Machine-learning estimates for materials that may not exist

AgNiVO$_{4}$ (space group P2$_{1}$/c), at 300 kelvin / ML-r²SCAN+U / volumetric specific heat at constant volume: 2.66 MJ/(m³ K)
Fr2CaH4 (space group I4/mmm), at 300 K / ML-DFT-r2SCAN / volumetric specific heat at constant volume: 1.20 MJ/(m³ K)
CaB$_{5}$O$_{7}$F$_{3}$ (space group Cmc2$_{1}$), at 300 kelvin / ML-DFT-r2SCAN / volumetric specific heat at constant volume: 2.14 MJ/(m³ K)
C$_{15}$H$_{18}$O$_{3}$S$_{2}$ (space group Cc), at 300 kelvin / ML-DFT-r2SCAN / volumetric specific heat at constant volume: 1.75 MJ/(m³ K)